{"formula": "trigonal HfMg4Mo7N12", "sg": "P-31m", "case": "neutral N vacancy (V_N), N-rich limit", "xc": "ML-DFT (r2SCAN)", "ΔEf [eV]": 2.3}
{"formula": "CaVO3", "sg": "Pnma", "case": "neutral O vacancy, O-rich", "xc": "ML-DFT (r2SCAN)", "ΔEf [eV]": 4.1}
{"formula": "AcZr2S4", "sg": "R-3m", "case": "neutral S vacancy, S-rich", "xc": "ML-DFT (r2SCAN)", "ΔEf [eV]": 4.2}
{"formula": "rhombohedral Al7Ca2Fe7Ga2La14O48", "sg": "R3", "case": "neutral O vacancy (V_O), O-rich limit", "xc": "ML-DFT (r2SCAN)", "ΔEf [eV]": 1.4}